Calculated results with some random noise added

Within approximate HSE06, a single C atom replacing O as a nearest neighbour of an empty O lattice site in β-Ga2O3 is found to have a 0/-2 charge-state transition energy above the VBM of 3.46 eV.

A Nb atom occupying a Hf site paired with Si at a Hf site in monoclinic HfO2 (P21/c) was studied in approximate HSE06, where its -2/-3 ionization level above the VBM equals 5.14 eV.

The first-neighbour pair formed by an interstitial H atom and a single Zr vacancy in HfZrO4 (Pc) (an ordered alloy) was studied in approximate HSE06 (remark: the host may rearrange around v_Zr–H_i(+1); the host may rearrange around v_Zr–H_i(0)), where its thermodynamic +1/0 level above the valence band equals 1.52 eV.

Within approximate HSE06, Ta on Zr's site next to interstitial O in monoclinic ZrO2 (remark: Ta_Zr–O_i(-2) is lower with its parts further apart) is found to have a transition level above valence band (-1/-2) of 4.7 eV.

A C_N substitution next to O substituting for N in w-AlN was studied in approximate HSE06, where its ε(0/-2) above the valence band maximum equals 5.28 eV.

C on the Al sublattice adjacent to C occupying one O site in α-Al2O3 was studied in approximate HSE06 (remark: the host may rearrange around C_Al–C_O(+7); C_Al–C_O(+7) may not be converged; C_Al–C_O(+5) may not be converged; the host may rearrange around C_Al–C_O(+5); a level of C_Al–C_O may be missing), where its (+7/+5) level measured from the valence band maximum equals 0.19 eV.